Surrogate-model predictions

When a cubic LuMg(110)/orthorhombic Ru2Si(010) stack is calculated with ML-estimated r2SCAN+rVV10, the W_sep is 3.87 J m-2.
When a cubic LaPd3(100)/cubic Ca3SnO(100) stack is calculated with ML-estimated r2SCAN+rVV10 (remark: this method failed a lab check: work of separation), the W_sep is 1.55 J m-2.
We ran ML-estimated r2SCAN+rVV10 on Sr(111) on Al2O3(11−20) (corundum structure) (remark: this method failed a lab check: a work of adhesion's change between two substrates) and found that its W_sep is 1.25 J m-2.
We ran ML-estimated r2SCAN+rVV10 on an orthorhombic PdGe(101)/hexagonal Tc(0001) stack and found that its W_sep is 3.52 J m-2.
We ran ML-estimated r2SCAN+rVV10 on P4/nmm WO3(001) on Pbca PdS2(001) and found that its W_sep is 0.3 J m-2.
We ran ML-estimated r2SCAN+rVV10 on a face-centered cubic Ag(110)/cubic KBr(110) stack (remark: this method failed a lab check: work of separation) and found that its W_sep is 0.44 J m-2.
We ran ML-estimated r2SCAN+rVV10 on a monoclinic MoO2(100)/orthorhombic RbO(011) stack (remark: this method failed a lab check: work of separation) and found that its W_sep is 0.45 J m-2.
We ran ML-estimated r2SCAN+rVV10 on a hexagonal Co(10-11)/fcc Cu(110) stack and found that its W_sep is 3.47 J m-2.
We ran ML-estimated r2SCAN+rVV10 on a cubic SiGe(110)/tetragonal CdZnTe2(100) [zincblende (110)] stack and found that its W_sep is 1.09 J m-2.
When a MAX-phase Zr2InN(0001)/hexagonal HfB2(10-11) stack is calculated with ML-estimated r2SCAN+rVV10, the W_sep is 4.38 J m-2.
When an orthorhombic PtSi(101)/rhombohedral UO2F2(0001) stack is calculated with ML-estimated r2SCAN+rVV10 (remark: this method failed a lab check: work of separation), the W_sep is 0.55 J m-2.
When Pb(001) in contact with TiAl-ended Ti3AlN(001) is calculated with ML-estimated r2SCAN+rVV10 (remark: this method has passed no lab check, and failed one on pairs that react), the W_sep is 1.51 J m-2.